Machine-learning estimates, not calculations

fcc Al(100)/trigonal NiTe₂(0001) interface | ML-r2SCAN+rVV10 | work of interfacial separation: 0.89 J m-2